Estimates, from a fitted model

Columns: ML-estimated Debye temperature [kelvins]; ML-estimated formation energy [eV/atom]; ML-estimated thermal conductivity [W/(m K)]; ML-estimated atomic volume [Å³]; ML-estimated fusion temperature [K]
LaIr5Ga2 | 245 -0.50 8.8 16.4 1881
AlKSi (P4/nmm) | 348 -0.21 5.3 25 1104
Cu0.85Ta0.02V1.98S4 | 348 -0.90 1.96 16.9 1417
MnI0.2F1.8 | 327 -2.73 2.27 15.0 1206
Si3Os7 | 354 -0.17 11.9 13.4 2239
Au0.2Pd0.8Te2 | 205 -0.26 13.0 25 981
LiH4SBrO5 | 298 -1.35 0.98 11.9 522
Sr3Y0.0249Bi0.4726Te0.01Sb1.4925 | 191 -1.11 0.87 37 1673